Surrogate-model predictions

Q: What does estimated HSE06 give for Li on Al's site next to Re on Al's site in sapphire (Al2O3) (remark: shallow levels aren't counted)?
A: The thermodynamic -1/-2 level above the valence band is 5.65 eV.